Pd(111)/single-layer PdSe2; ML-r²SCAN+rVV10 with HSE06 band edges (remark: this method failed a lab check); electron Schottky barrier 1.03 eV
Cd(0001)/single-layer BiOBr; ML-r²SCAN+rVV10 with HSE06 band edges (remark: this method failed a lab check); electron Schottky barrier -0.45 eV
Ti3C2Cl2/single-layer MoSe2; ML-r²SCAN+rVV10 with HSE06 band edges (remark: this method failed a lab check); electron Schottky barrier 0.82 eV
TiSe2/single-layer MoTe2; ML-r²SCAN+rVV10 with HSE06 band edges (remark: this method failed a lab check); electron Schottky barrier 1.38 eV
monolayer α-In2Se3 (octahedral In down) on NbS2; ML-r²SCAN+rVV10 with HSE06 band edges (remark: this method failed a lab check); electron Schottky barrier 0.71 eV
TiN(100)/single-layer h-BN; ML-r²SCAN+rVV10 with HSE06 band edges (remark: this method failed a lab check); electron Schottky barrier 1.30 eV
Pd(111)/single-layer PtSe2; ML-r²SCAN+rVV10 with HSE06 band edges (remark: this method failed a lab check); electron Schottky barrier 1.15 eV
monolayer WSe2 on Ru(10-11); ML-r²SCAN+rVV10 with HSE06 band edges (remark: this method failed a lab check); electron Schottky barrier 0.87 eV
monolayer GaTe on Pd(111); ML-r²SCAN+rVV10 with HSE06 band edges (remark: this method failed a lab check); electron Schottky barrier 0.97 eV
TaSe2/single-layer ZrNCl; ML-r²SCAN+rVV10 with HSE06 band edges (remark: this method failed a lab check); electron Schottky barrier 0.99 eV
Sn(100)/single-layer GeS; ML-r²SCAN+rVV10 with HSE06 band edges (remark: this method failed a lab check); electron Schottky barrier 1.02 eV
VS2/single-layer α-In2Se3 (octahedral In down); ML-r²SCAN+rVV10 with HSE06 band edges (remark: this method failed a lab check); electron Schottky barrier 0.24 eV
monolayer MoSSe (Se side down) on ZrSiS; ML-r²SCAN+rVV10 with HSE06 band edges (remark: this method failed a lab check); electron Schottky barrier 1.25 eV
MoSi2(110)/single-layer SnO; ML-r²SCAN+rVV10 with HSE06 band edges (remark: this method failed a lab check); electron Schottky barrier 1.62 eV
monolayer SnO on Ti(10-11); ML-r²SCAN+rVV10 with HSE06 band edges (remark: this method failed a lab check); electron Schottky barrier 1.73 eV
Au(100)/single-layer SnSe; ML-r²SCAN+rVV10 with HSE06 band edges (remark: this method failed a lab check); electron Schottky barrier 0.85 eV
Ga(010)/single-layer h-BN; ML-r²SCAN+rVV10 with HSE06 band edges (remark: this method failed a lab check); electron Schottky barrier 3.26 eV
Ru(10-11)/single-layer α-In2Se3 (tetrahedral In down); ML-r²SCAN+rVV10 with HSE06 band edges (remark: this method failed a lab check); electron Schottky barrier 0.25 eV
Hf(0001)/single-layer SnSe; ML-r²SCAN+rVV10 with HSE06 band edges (remark: this method failed a lab check); electron Schottky barrier 0.86 eV
monolayer MoTe2 on Pt(100); ML-r²SCAN+rVV10 with HSE06 band edges (remark: this method failed a lab check); electron Schottky barrier 0.82 eV
NbN(100)/single-layer HfS2; ML-r²SCAN+rVV10 with HSE06 band edges (remark: this method failed a lab check); electron Schottky barrier 0.25 eV
Nb2CS2/single-layer ZrSe2; ML-r²SCAN+rVV10 with HSE06 band edges (remark: this method failed a lab check); electron Schottky barrier 0.74 eV
VS2/single-layer PtTe2; ML-r²SCAN+rVV10 with HSE06 band edges (remark: this method failed a lab check); electron Schottky barrier 0.91 eV
Re(0001)/single-layer phosphorene; ML-r²SCAN+rVV10 with HSE06 band edges (remark: this method failed a lab check); electron Schottky barrier 0.54 eV
Ag(100)/single-layer PdSe2; ML-r²SCAN+rVV10 with HSE06 band edges (remark: this method failed a lab check); electron Schottky barrier 0.68 eV
Tl(0001)/single-layer PbI2; ML-r²SCAN+rVV10 with HSE06 band edges (remark: this method failed a lab check); electron Schottky barrier -0.43 eV
NbN(100)/single-layer arsenene; ML-r²SCAN+rVV10 with HSE06 band edges (remark: this method failed a lab check); electron Schottky barrier 0.34 eV
Os(0001)/single-layer BiOBr; ML-r²SCAN+rVV10 with HSE06 band edges (remark: this method failed a lab check); electron Schottky barrier -0.36 eV
monolayer GeS on Mg(0001); ML-r²SCAN+rVV10 with HSE06 band edges (remark: this method failed a lab check); electron Schottky barrier 0.69 eV
monolayer GaSe on W(110); ML-r²SCAN+rVV10 with HSE06 band edges (remark: this method failed a lab check); electron Schottky barrier 1.14 eV
Ti2CCl2/single-layer MoSSe (Se side down); ML-r²SCAN+rVV10 with HSE06 band edges (remark: this method failed a lab check); electron Schottky barrier 1.10 eV
Au(110)/single-layer SnO; ML-r²SCAN+rVV10 with HSE06 band edges (remark: this method failed a lab check); electron Schottky barrier 1.60 eV